Surrogate-model predictions

{"formula": "monoclinic HfO2", "case": "As occupying one Hf site and a single S atom replacing O on neighbouring sites", "xc": "estimated HSE06", "pair binding energy at total charge -3 [eV]": 1.33}